Machine-learning estimates, not calculations

Formula  Symmetry  Case  Theory  Remark  Result
diamond (C)  -  arsenic–fluorine complex (As_C–F_i)  surrogate HSE  -  Eb (energy cost of separating the pair) for As_C⁺ + F_i⁻ → (As_C–F_i)⁰ 0.89 eV
CdTe  -  S_i diffusion, charge state 0  ML-r²SCAN  -  migration barrier 0.56 eV
ordered Hf0.5Zr0.5O2  Pc, #7  scandium–titanium complex (Sc_Zr–Ti_Zr), an ordered alloy  ML-HSE  shallow levels aren't counted  (2+/+) double donor level below the conduction band 5.23 eV
diamond-cubic Ge  Fd-3m  Bi on Ge's site next to vanadium (V, which isn't a vacancy) on Ge's site  estimated HSE  -  Eb (energy cost of separating the pair) for EF at the CBM 0.77 eV
α-Al2O3  -  fluorine–chromium complex (F_O–Cr_i)  estimated HSE  -  Eb (energy cost of separating the pair) for F_O⁺ + Cr_i⁻ → (F_O–Cr_i)⁰ 1.31 eV
zinc-blende Si0.5Ge0.5  -  gallium–iodine complex (Ga_Si–I_Si), an ordered alloy  ML-HSE  shallow levels aren't counted  (2+/0) transition level above the valence band 0.52 eV
2H-WS2  P63/mmc  Ti on W's site next to Zn on W's site  ML-HSE  -  Eb (energy cost of separating the pair) for Ti_W⁻ + Zn_W⁰ → (Ti_W–Zn_W)⁻ 0.54 eV
4H-SiC  P63mc  Cl on C's site next to interstitial Na  ML-HSE  -  Eb (energy cost of separating the pair) for Cl_C³⁺ + Na_i⁺ → (Cl_C–Na_i)⁴⁺ -1.29 eV
Si  -  chlorine–chromium complex (Cl_i–Cr_i)  ML-HSE  -  Eb (energy cost of separating the pair) for EF at the VBM 0.14 eV
hafnon (HfSiO4)  -  sodium–vacancy complex (Na_Si–V_O)  ML-predicted HSE  -  Eb (energy cost of separating the pair) for EF at midgap 4.37 eV
2H-WSe2  -  niobium–chromium complex (Nb_W–Cr_i)  ML-HSE  -  Eb (energy cost of separating the pair) for EF at the VBM 1 eV
Ru  -  V_Ru-mediated O_Ru diffusion  ML-estimated r²SCAN  -  migration barrier 1.63 eV
cubic BN  -  gallium–tin complex (Ga_N–Sn_B)  estimated HSE  shallow levels aren't counted  (0/-) acceptor level above the valence band 3.44 eV
zinc-blende GaAs  F-43m  B on Ga's site next to interstitial vanadium (V, which isn't a vacancy)  estimated HSE  -  Eb (energy cost of separating the pair) for B_Ga⁰ + vanadium_i⁺ → (B_Ga–vanadium_i)⁺ 0.19 eV
alpha-quartz SiO2  P3221, #154  carbon–oxygen complex (C_i–O_i)  ML-estimated HSE  shallow levels aren't counted  (+/0) donor level below the conduction band 5.06 eV
SnO  P4/nmm  K migration by the interstitial mechanism, tetragonal, charge +1  surrogate r²SCAN  -  migration barrier 0.57 eV
beta-Ga2O3  C2/m, #12  copper–hafnium complex (Cu_Ga–Hf_Ga)  ML-predicted HSE  shallow levels aren't counted  (0/-) acceptor level above the valence band 2.38 eV
InGaZnO4  P2/m  Ti on Zn's site next to W on Ga's site, an ordered alloy  ML-predicted HSE  shallow levels aren't counted  (3+/2+) triple donor level above the valence band 2.86 eV
zinc-blende ZnS  F-43m, #216  Si_i diffusion, charge state +2  ML-estimated r²SCAN  -  migration barrier 0.87 eV
GaP  -  Co_i diffusion, charge state 0  ML-r²SCAN  -  migration barrier 0.39 eV
HfO2  P21/c  I migration by the vacancy mechanism, monoclinic, on O's site, paired with a vacancy of O, charge +3  ML-r²SCAN  -  migration barrier 2.66 eV
baddeleyite (ZrO2)  -  indium–silicon complex (In_Zr–Si_Zr)  surrogate HSE  -  Eb (energy cost of separating the pair) for EF at the CBM -0.1 eV
bixbyite In2O3  -  cadmium–sodium complex (Cd_In–Na_i)  ML-predicted HSE  -  Eb (energy cost of separating the pair) for Cd_In⁰ + Na_i⁺ → (Cd_In–Na_i)⁺ 0.25 eV
LiTaO3  R3c  Bi migration by the interstitial mechanism, rhombohedral, charge -1  ML-predicted r²SCAN  -  migration barrier 0.96 eV
Cu2O  Pn-3m  La migration by the interstitial mechanism, cuprite, charge +3  ML-predicted r²SCAN  -  migration barrier 0.83 eV
wurtzite BeO  -  indium–cobalt complex (In_Be–Co_i)  surrogate HSE  -  Eb (energy cost of separating the pair) for neutral defects 2.35 eV
GaN  -  V_Ga-mediated Ta_Ga diffusion, charge state -1  estimated HSE  -  migration barrier 2.7 eV
ZnO  -  arsenic–zinc complex (As_Zn–Zn_i)  surrogate HSE  shallow levels aren't counted  (3+/2+) triple donor level above the valence band 1.79 eV
cubic Sc2O3  -  boron–selenium complex (B_Sc–Se_O)  ML-HSE  -  Eb (energy cost of separating the pair) for B_Sc²⁻ + Se_O⁰ → (B_Sc–Se_O)²⁻ 1.65 eV
hexagonal La2O3  P-3m1, #164  V_La-mediated Nb_La diffusion, charge state -1  ML-estimated HSE  -  migration barrier 1.83 eV
tetragonal SrTiO3  I4/mcm  As on Sr's site next to Sn on Ti's site  ML-estimated HSE  -  Eb (energy cost of separating the pair) for neutral defects -0.03 eV
β-Si3N4  -  lanthanum–yttrium complex (La_Si–Y_Si)  surrogate HSE  shallow levels aren't counted  (0/-) acceptor level above the valence band 1.11 eV